Estimates for ideal, clean interfaces

| crystal | theory | remark | interfacial work of separation [J/m^2] |
|---|---|---|---|
| Im-3m Ta(111) on I4/mmm Pr2O2Te(101) | estimated r2SCAN+rVV10 | this method failed a lab check: work of separation | 1.82 |
| Fm-3m ytterbium (111) deposited on P4/mmm NbIr (110) | estimated r2SCAN+rVV10 | - | 2.74 |
| Fm-3m gadolinium antimonide (100) deposited on I4/mmm TiGa3 (001) | estimated r2SCAN+rVV10 | - | 1.78 |
| Mo-terminated trimolybdenum silicide (110) with a palladium (001) overlayer | estimated r2SCAN+rVV10 | this method has passed no lab check, and failed one on pairs that react | 4.7 |
| Pm-3m HfIr3 (111) deposited on P-1 magnesium pyrovanadate (001) | estimated r2SCAN+rVV10 | this method failed a lab check: work of separation | 1.48 |
| Cmcm titanium disilicide (010) deposited on Cmcm zirconium monosilicide (010) | estimated r2SCAN+rVV10 | - | 2.96 |
| Fm-3m Ir(111) on Imm2 Cu2SnTe3(101) | estimated r2SCAN+rVV10 | - | 2.52 |
| Fm-3m cadmium fluoride (110) deposited on Fdd2 gold(III) oxide (110) | estimated r2SCAN+rVV10 | - | 1.65 |
| I4/mcm Ta2Si(112) on Pm-3m LiTl(110) | estimated r2SCAN+rVV10 | - | 2.16 |
| Fm-3m lanthanum antimonide (100) deposited on I4/mmm tin(IV) fluoride (001) | estimated r2SCAN+rVV10 | this method failed a lab check: work of separation | 0.91 |
| P63/mmc CuS(0001) on R-3m Bi2Te2Se(0001) | estimated r2SCAN+rVV10 | this method failed a lab check: work of separation | 0.61 |
| Pmn21 copper zinc silicon sulfide (010) deposited on P21/m vanadium pentoxide (001) | estimated r2SCAN+rVV10 | - | 0.54 |
| Pm-3n Nb3Te(111) on Fm-3m YH2(111) | estimated r2SCAN+rVV10 | - | 2.06 |
| Fm-3m nickel oxide (100) deposited on Pbcn rhodium(III) sulfide (010) | estimated r2SCAN+rVV10 | - | 1.02 |
| Cmcm CaTi2O4 (010) deposited on I41/amd gadolinium vanadate (110) | estimated r2SCAN+rVV10 | this method failed a lab check: work of separation | 1.95 |
| I4/mmm indium (101) deposited on P6/mmm ThIr5 (10-10) | estimated r2SCAN+rVV10 | - | 2.94 |